# ML estimates (not calculations)

We ran ML-DFT-r2SCAN on monoclinic AlAuSr2 (P2_1/m, #11) and found that its width of hyperbolic range is 0.000 eV. We ran ML-DFT-r2SCAN on trigonal AuO2Pd3Sn2 (P3m1, #156) and found that its width of hyperbolic range is 0.012 eV. We ran ML-DFT-r2SCAN on tetragonal Cu3Dy3Mg3ScTi2 (P4mm, #99) and found that its width of hyperbolic range is 0.000 eV. When trigonal Mo2N24Nb9Ru12Zr (P31m, #157) is calculated with ML-DFT-r2SCAN, the width of hyperbolic range is 0.000 eV. We ran ML-DFT-r2SCAN on tetragonal AlCuHf2 (P4/mmm, #123) and found that its width of hyperbolic range is 0.000 eV. When orthorhombic BBa2Hg2Mg8Pt4 (Cmcm, #63) is calculated with ML-DFT-r2SCAN, the width of hyperbolic range is 0.000 eV. When orthorhombic Al12Ge3Mo (Pmmm, #47) is calculated with ML-DFT-r2SCAN, the width of hyperbolic range is 0.000 eV. When BaMn4Al6Cu (P4/mmm) is calculated with ML-DFT-r2SCAN, the width of hyperbolic range is 0.000 eV. When tetragonal Co5MgSc4 (P4/mmm, #123) is calculated with ML-DFT-r2SCAN, the width of hyperbolic range is 0.000 eV. When orthorhombic Au2Rh3Ti5 (Cmcm, #63) is calculated with ML-DFT-r2SCAN, the width of hyperbolic range is 0.000 eV. We ran ML-DFT-r2SCAN on monoclinic AgRh2Sr2 (C2/m, #12) and found that its width of hyperbolic range is 0.000 eV. When monoclinic Ir2Sn4Sr3 (C2/m, #12) is calculated with ML-DFT-r2SCAN, the width of hyperbolic range is 0.000 eV. We ran ML-DFT-r2SCAN on orthorhombic AlLa2Sn2Ti4 (F222, #22) and found that its width of hyperbolic range is 0.000 eV. When orthorhombic MgPd9V2 (Fmm2, #42) is calculated with ML-DFT-r2SCAN, the width of hyperbolic range is 0.000 eV. When hexagonal As2Rh9Sn3Y3 (P-62m, #189) is calculated with ML-DFT-r2SCAN, the width of hyperbolic range is 0.000 eV. When orthorhombic Au20In4SrY (Fmmm, #69) is calculated with ML-DFT-r2SCAN, the width of hyperbolic range is 0.000 eV. When GaBaSe3 (P21/m) is calculated with ML-r2SCAN+rVV10, the width of hyperbolic range is 1.384 eV. When hexagonal Lu2NaSe3 (P6_3/mmc, #194) is calculated with ML-DFT-r2SCAN, the width of hyperbolic range is 0.729 eV. We ran ML-DFT-r2SCAN on tetragonal As2RuSr (P4/nmm, #129) and found that its width of hyperbolic range is 0.811 eV. We ran ML-DFT-r2SCAN on tetragonal Co2GePd (I4/mmm, #139) and found that its width of hyperbolic range is 0.000 eV. When hexagonal Ag8CoSi4Sr (P6_3mc, #186) is calculated with ML-DFT-r2SCAN, the width of hyperbolic range is 0.000 eV. When orthorhombic BaCaIn4Rh2 (Amm2, #38) is calculated with ML-DFT-r2SCAN, the width of hyperbolic range is 0.000 eV. We ran ML-r2SCAN+rVV10 on monoclinic BiCd2In (P2_1/m, #11) and found that its width of hyperbolic range is 0.000 eV. When orthorhombic Pd5SbSc6 (Cmmm, #65) is calculated with ML-DFT-r2SCAN, the width of hyperbolic range is 0.000 eV. When tetragonal CFe9Ga4La (I4/mcm, #140) is calculated with ML-DFT-r2SCAN, the width of hyperbolic range is 0.000 eV. When monoclinic Au9Cu9LaY3 (Pm, #6) is calculated with ML-DFT-r2SCAN, the width of hyperbolic range is 0.000 eV. When orthorhombic AuRhSn4Y2 (Amm2, #38) is calculated with ML-DFT-r2SCAN, the width of hyperbolic range is 0.000 eV. We ran ML-DFT-r2SCAN on orthorhombic GeSiTi2 (Amm2, #38) and found that its width of hyperbolic range is 0.000 eV. When LaZr2Si4 (Immm) is calculated with ML-DFT-r2SCAN, the width of hyperbolic range is 0.000 eV. When rhombohedral Al16Ga32Hf2Mg4Ru3 (R3m, #160) is calculated with ML-DFT-r2SCAN, the width of hyperbolic range is 0.000 eV. When monoclinic Al2Hf2Zn (C2/m, #12) is calculated with ML-DFT-r2SCAN, the width of hyperbolic range is 0.000 eV. When rhombohedral AlIr6Mg8 (R-3, #148) is calculated with ML-DFT-r2SCAN, the width of hyperbolic range is 0.000 eV.